Na5TiP3 in C2/c | ML-DFT-HSE06 | volume per atom: 23.1 Å3/atom